zirconium niobium germanide Zr₃Nb₃Ge₄ (Amm2) by ML-r²SCAN -> R(450 nm) 47.2 %